Properties predicted by machine learning for known or invented materials (not simulated directly).

compound, symmetry, case, functional, remark, result
melt-quenched amorphous Ge₁₂S₆₃Se₁₆Si₉, -, -, ML-r2SCAN, a learned potential made the glass, low-frequency dielectric constant 5.37
Ca₆HfAlIn₂Te₅, Pmm2, -, ML-r2SCAN, -, plasma energy 2.11 eV
amorphous Si0.7N0.3O2.15 on 4H-SiC, -, -, ML-r²SCAN with hybrid band edges, a learned potential made the glass; this method failed a lab check, electron barrier height 2.67 eV
Ca₄Bi₂O₉(102̄), P2₁/c, -, ML-r2SCAN, -, E_vac − E_VBM 4.98 eV
LiH₃As₂O₇(2̄21), P1̄, -, ML-r2SCAN, -, adsorption energy of H₂O calculated with the r²SCAN functional -0.93 eV
melt-quenched amorphous Zr₀.₅₅Nb₀.₃₆Ti₀.₀₉O₂.₁₈, -, -, ML-r²SCAN+rVV10, a learned potential made the glass, modulus of elasticity in tension 113 GPa
Hf26Li2Mo4C19Au13, Pmmm, "neutral Au vacancy, Au-rich", ML-r2SCAN, -, defect formation enthalpy ΔH_f 0.98 eV
LaPt₂(111) (Fd3̄m)/Ge(111) (Fm3̄m) interface, -, -, ML-r²SCAN+rVV10, this method failed a lab check, work of separation (WoS) 2.57 J/m2
Ga₀.₇₅Al₀.₂₅As/AlP₀.₂₅As₀.₇₅ heterostructure on GaAs(001), -, -, ML-HSE06 + spin-orbit coupling, this method failed a lab check, hole barrier from Al₀.₂₅Ga₀.₇₅As into AlAs₀.₇₅P₀.₂₅ 0.53 eV
bilayer KF(H2O)2, -, -, ML-r²SCAN+rVV10, this method failed a lab check, reversible work of separation per unit interface area 0.563 J/m2
K₅NaNi₅(P₂O₇)₄, P1, "neutral oxygen vacancy, O-rich", ML-r²SCAN+U, -, defect formation enthalpy ΔH_f 4.22 eV
SrCaH₆Ru(001), P2₁/c, from the bulk band edges, ML-HSE06, -, E_vac − E_VBM 5.01 eV
C12H8CoSe10, Pmn21, -, ML-r²SCAN+rVV10, -, estimated bandgap energy 0.53 eV
Ga₀.₄₃₇₅In₀.₅₆₂₅As/Cd₀.₅Hg₀.₅S heterostructure on GaAs(001), -, -, ML-HSE06 + spin-orbit coupling, this method failed a lab check, hole barrier from In₀.₅₆₂₅Ga₀.₄₃₇₅As into Hg₀.₅Cd₀.₅S 1.00 eV
La3V2Sb6Pt15Rh4, P4/mmm, -, ML-PBEsol + spin-orbit coupling, -, electron-phonon resistivity at 300 K 82 uOhm cm
Ni₃RhZn₄, P4/mmm, -, ML-r2SCAN, -, electron-phonon resistivity at 300 K 5.6 uOhm cm
K₄Mg₃ZnAs₄, P4̄2m, -, ML-r²SCAN+rVV10, -, valence-band hole effective mass 0.83 m_0
CsK8Br, P4/nmm, (110) surface, ML-r²SCAN+rVV10, -, WF 2.23 eV
Bi12PtCl12, P1, -, ML-r²SCAN+rVV10, -, conduction-band effective mass 1.20 m_0
AgPt₆As₄(112̄0), P6̄m2, -, ML-r2SCAN, -, E_surf 0.67 J/m2
melt-quenched amorphous Ge₄₇S₂₈Sb₃Se₇Si₁₅, -, -, ML-r²SCAN+D3, a learned potential made the glass, energy of formation (E_form) -0.12 eV/atom
Sm₂Pd₄Ag₃(151), Cmmm, -, ML-r2SCAN, -, WF 3.80 eV
La₈GaCo₅RuPt₆Rh, P2/m, -, ML-r2SCAN, -, shear modulus G 29.9 GPa
MgHg₂CdS₄(102), I4̄2m, -, ML-r²SCAN+rVV10, -, E_surf 0.52 J/m2